Machine-learning estimates, not calculations

Formula	Method	Remark	Work of separation [J/m^2]
I4/mmm Rb₂HgO₂ (001)/P4̄m2 AlInAs₂ (001) [zincblende (100)]	estimated r²SCAN+rVV10	-	0.62
P21/m PbTi3O7(001) on P2/c LuTaO4(010)	estimated r²SCAN+rVV10	-	1.21
Pm-3m HoTl(111) on Pnma SnS(100)	estimated r²SCAN+rVV10	this method failed a lab check: work of separation	1.5
P63/mmc Tb(0001) on P6/mmm SrPd5(0001)	estimated r²SCAN+rVV10	-	4.51
I4/mcm Mo₂B (101)/Pm3̄m Sc₃InN (100)	estimated r²SCAN+rVV10	-	3.53
Fm3̄m Cu (100)/Cmce Ga (111)	estimated r²SCAN+rVV10	-	2.43
Fm3̄m Rh (110)/P4/nmm LaCuOS (101)	estimated r²SCAN+rVV10	this method failed a lab check: work of separation	2.14
P21/c ZnAs2(100) on P-4m2 Si3Ge(110) [diamond structure (100)]	estimated r²SCAN+rVV10	-	1.5